ML-r²SCAN shifted to the HSE06 gap predicts that Li4FeF7 (F-43m) has an efficiency of an ideal solar cell 0.5 μm thick by direct absorption of 0.0 %. ML-r²SCAN+rVV10 shifted to the HSE06 gap gives C16H28Th6O16U2 (P-1) an efficiency of an ideal solar cell 0.5 μm thick by direct absorption of 0.5 %. ML-r²SCAN shifted to the HSE06 gap predicts that CsLa5S8 (C2/m) has an efficiency of an ideal solar cell 0.5 μm thick by direct absorption of 1.8 %. ML-r²SCAN shifted to the HSE06 gap predicts that Sr4Ge3Nb2O15 (R-3m) has an efficiency of an ideal solar cell 0.5 μm thick by direct absorption of 0.1 %. ML-r²SCAN+U shifted to the HSE06 gap gives BaHf2Fe2Mo3O16 (Cc) an efficiency of an ideal solar cell 0.5 μm thick by direct absorption of 13.1 %. ML-r²SCAN+rVV10 shifted to the HSE06 gap predicts that MgIn2Se4 (P2/m) has an efficiency of an ideal solar cell 0.5 μm thick by direct absorption of 20.1 %. ML-r²SCAN+rVV10 shifted to the HSE06 gap predicts that Fe2As3H8C6N3Cl2 (P-1) has an efficiency of an ideal solar cell 0.5 μm thick by direct absorption of 6.1 %. ML-r²SCAN shifted to the HSE06 gap predicts that YbBi2O4Br (P4/mmm) has an efficiency of an ideal solar cell 0.5 μm thick by direct absorption of 1.3 %. ML-r²SCAN shifted to the HSE06 gap predicts that Cs3AsS4 (I-43m) has an efficiency of an ideal solar cell 0.5 μm thick by direct absorption of 0.4 %. ML-r²SCAN shifted to the HSE06 gap with spin–orbit coupling gives Cs2LaWO4(PO4) (Ibca) an efficiency of an ideal solar cell 0.5 μm thick by direct absorption of 0.1 %. ML-r²SCAN shifted to the HSE06 gap predicts that NaH4Cl5 (I41/a) has an efficiency of an ideal solar cell 0.5 μm thick by direct absorption of 0.0 %. ML-r²SCAN shifted to the HSE06 gap gives CaSbF7 (R3m) an efficiency of an ideal solar cell 0.5 μm thick by direct absorption of 0.0 %. ML-r²SCAN+rVV10 shifted to the HSE06 gap predicts that Mg4TeSe3 (P-43m) has an efficiency of an ideal solar cell 0.5 μm thick by direct absorption of 2.2 %. ML-r²SCAN+rVV10 shifted to the HSE06 gap gives C7H5Br2NS (P2_1/c) an efficiency of an ideal solar cell 0.5 μm thick by direct absorption of 0.2 %. ML-r²SCAN shifted to the HSE06 gap gives LaRhMoO6 (P-31c) an efficiency of an ideal solar cell 0.5 μm thick by direct absorption of 14.3 %. ML-r²SCAN shifted to the HSE06 gap predicts that Zr3Ni3Te4 (I-43d) has an efficiency of an ideal solar cell 0.5 μm thick by direct absorption of 22.7 %. ML-r²SCAN+rVV10 shifted to the HSE06 gap predicts that MgGa2SiAs4 (I2_12_12_1) has an efficiency of an ideal solar cell 0.5 μm thick by direct absorption of 22.7 %. ML-r²SCAN shifted to the HSE06 gap gives Cs3SiH7 (P4/mbm) an efficiency of an ideal solar cell 0.5 μm thick by direct absorption of 0.2 %. ML-r²SCAN+U shifted to the HSE06 gap predicts that SrBiO2Br (Cmcm) has an efficiency of an ideal solar cell 0.5 μm thick by direct absorption of 0.0 %. ML-r²SCAN shifted to the HSE06 gap predicts that Ba2IrTaO6 (Fm-3m) has an efficiency of an ideal solar cell 0.5 μm thick by direct absorption of 0.7 %. ML-r²SCAN shifted to the HSE06 gap with spin–orbit coupling predicts that Al2Ga2CoNiSe8 (Pbcm) has an efficiency of an ideal solar cell 0.5 μm thick by direct absorption of 23.0 %. ML-r²SCAN shifted to the HSE06 gap gives BiSnF7 (P2_1/c) an efficiency of an ideal solar cell 0.5 μm thick by direct absorption of 0.0 %. ML-r²SCAN shifted to the HSE06 gap gives Ge2AgSbS4 (Fmm2) an efficiency of an ideal solar cell 0.5 μm thick by direct absorption of 27.3 %. ML-r²SCAN shifted to the HSE06 gap predicts that PdNb2O6 (R3) has an efficiency of an ideal solar cell 0.5 μm thick by direct absorption of 4.3 %.